Approximate values: calculated results with some random noise added.

If approximate HSE is used for the Nb–vacancy complex (Nb_{Zr}–Vac_{O}) in monoclinic ZrO2 (P2_1/c, monoclinic), the resulting E_bind (neutral defects, positive means attraction) is 0.29 eV.
Entry for the Y–vacancy complex (Y_{Al}–Vac_{Al}) in alpha-Al2O3 (remark: Y_Al–v_Al can rearrange into a lower defect; v_Al can rearrange into a lower defect): approximate HSE E_bind (neutral defects, positive means attraction) = about 0.62 eV.
The value we adopt for the approximate HSE E_bind (neutral defects, positive means attraction) of the H–O complex (H_{i}–O_{i}) in InGaZnO4 (P2/m, monoclinic, modeled as an ordered alloy) is 0.63 eV.
The E_bind (neutral defects, positive means attraction) that approximate HSE assigns to the Mg–S complex (Mg_{C}–S_{C}) in cubic diamond (C) is 6.95 eV.
Entry for P on C's site next to Sc on Si's site in 4H-SiC (P63mc): approximate HSE E_bind (neutral defects, positive means attraction) = 2.6 eV.
Here the E_bind (neutral defects, positive means attraction) for the C–Ge complex (C_{O}–Ge_{In}) in cubic In2O3 is given by approximate HSE as about 0.8 eV.
